Estimated by a model fitted to DFT

[surrogate r²SCAN+rVV10] Immm V₃B₄(001)/I4/mmm SnF₄(001) (remark: this method failed a lab check: work of separation): separation work = 1.63 J m-2